ML-hybrid DFT (HSE06) predicts that monoclinic Li₃Cd₂InP₆ [Pc, No. 7] has an electronic contribution to the dielectric constant of 8.7.
ML-hybrid DFT (HSE06) gives monoclinic Sr₂La₂TaNbV₂O₁₂ [Pc, No. 7] an electronic contribution to the dielectric constant of 5.56.
ML-DFT (r2SCAN) gives orthorhombic La₂Y₃Co₄B₆O₂₂ [P2₁2₁2₁, No. 19] an electronic dielectric permittivity ε_el (r2SCAN meta-GGA) of 5.10.
ML-DFT (r2SCAN) predicts that MgCd3TeS3 [P3m1] has an electronic dielectric permittivity ε_el (r2SCAN meta-GGA) of 5.62.
ML-DFT (r2SCAN) gives monoclinic KNaLiBiO₄ [P2/c, No. 13] an electronic dielectric permittivity ε_el (r2SCAN meta-GGA) of 3.63.
ML-DFT (r2SCAN) predicts that orthorhombic MgBeGeO₄ [Pnma, No. 62] has an electronic contribution to the dielectric constant of 3.05.
ML-DFT (r2SCAN) gives RbZn(CO3)F [P-62m] an electronic contribution to the dielectric constant of 2.48.
ML-DFT (r2SCAN) gives tetragonal Ba₃La₂PrSb₃O₁₅ [I4/mmm, No. 139] an electronic dielectric permittivity ε_el (r2SCAN meta-GGA) of 4.06.
ML-r2SCANh predicts that monoclinic SnNb₂Se₆ [C2/c, No. 15] has an electronic contribution to the dielectric constant of 13.3.
ML-hybrid DFT (HSE06) gives monoclinic HoHfTaO₆ [P2₁/c, No. 14] an electronic contribution to the dielectric constant of 4.16.
ML-r2SCAN0 predicts that orthorhombic LaRh₃O₆ [Pnma, No. 62] has an electronic contribution to the dielectric constant of 6.94.
ML-DFT (r2SCAN) gives trigonal Sr₂Mg₄O₉ [P-3c1, No. 165] an electronic dielectric permittivity ε_el (r2SCAN meta-GGA) of 3.20.
ML-hybrid DFT (HSE06) gives Ba2Sn3O8 [C2/m] an electronic contribution to the dielectric constant of 3.35.
ML-r2SCAN and r2SCAN+rVV10 predicts that Sr5As4 [Cmce] has an electronic contribution to the dielectric constant of 8.1.
ML-hybrid DFT (HSE06) predicts that monoclinic MgGa₂Ag₂Te₃O₂ [P2₁, No. 4] has an electronic contribution to the dielectric constant of 6.73.
ML-DFT (r2SCAN) gives Tl2Sn2O7 [C2/m] an electronic dielectric permittivity ε_el (r2SCAN meta-GGA) of 4.95.
ML-PBEsol+U gives triclinic La₄Bi₂O₉ [P1, No. 1] an electronic contribution to the dielectric constant of 4.40.
ML-PBEsol+U gives trigonal CsLi₂AlO₃ [P3₁21, No. 152] an electronic contribution to the dielectric constant of 3.18.
ML-DFT (r2SCAN) predicts that Y2SiO4(CO3) [P-1] has an electronic dielectric permittivity ε_el (r2SCAN meta-GGA) of 3.34.
ML-DFT (r2SCAN) gives Zn2Sc2O5 [P1] an electronic dielectric permittivity ε_el (r2SCAN meta-GGA) of 4.20.
ML-DFT (r2SCAN) predicts that monoclinic K₂Ba₂Bi₂WTeO₁₂ [P2/m, No. 10] has an electronic dielectric permittivity ε_el (r2SCAN meta-GGA) of 4.86.
ML-hybrid DFT (HSE06) gives SiAlTaO6 [P42nm] an electronic contribution to the dielectric constant of 3.93.
ML-hybrid DFT (HSE06) gives Rb2H2CSeO6 [C2/c] an electronic contribution to the dielectric constant of 2.32.
ML-DFT (r2SCAN) gives tetragonal BeAl₂Se₄ [I-4, No. 82] an electronic dielectric permittivity ε_el (r2SCAN meta-GGA) of 5.59.
ML-hybrid DFT (HSE06) predicts that triclinic BaB₃N₃F₂ [P-1, No. 2] has an electronic contribution to the dielectric constant of 2.99.
ML-DFT (r2SCAN) predicts that monoclinic DyWO₄Cl [C2/m, No. 12] has an electronic contribution to the dielectric constant of 3.34.
ML-hybrid DFT (HSE06) gives cubic Rb₂CaI₆ [Fm-3m, No. 225] an electronic contribution to the dielectric constant of 3.82.
ML-r2SCAN+U+rVV10 and HSE06 predicts that triclinic InCrCl₃ [P-1, No. 2] has an electronic contribution to the dielectric constant of 4.25.
ML-DFT (r2SCAN) predicts that monoclinic Sc₄GeO₈ [C2/m, No. 12] has an electronic dielectric permittivity ε_el (r2SCAN meta-GGA) of 4.03.
ML-r2SCANh gives triclinic BaSrY₄S₈O₂₄ [P-1, No. 2] an electronic contribution to the dielectric constant of 2.90.
ML-r2SCAN+U and HSE06 predicts that triclinic TiMn₄Al₂WO₁₂ [P-1, No. 2] has an electronic contribution to the dielectric constant of 4.79.
ML-r2SCAN+U and HSE06 gives hexagonal MnNbP₂O₆ [P-6c2, No. 188] an electronic contribution to the dielectric constant of 3.83.